Surrogate-model predictions

CdTe (cadmium(II) telluride), interstitial vanadium diffusion, 1+ charge state by ML-predicted DFT (r2SCAN) → migration barrier 0.75 eV
GaN (gallium mononitride), interstitial tellurium (Te_i) diffusion, 2+ charge state by ML-estimated DFT (r2SCAN) → migration barrier 1.27 eV
Si3N4 (trisilicon tetranitride) (space group P63/m), interstitial manganese (Mn_i) diffusion, β-phase, 3+ charge state by ML-estimated hybrid DFT (HSE06) → migration barrier 0.31 eV
SiC (carborundum) (space group P63mc), carbon-vacancy-assisted migration of carbon-site zirconium, 4H, 1- charge state by estimated DFT (r2SCAN) → migration barrier 5.1 eV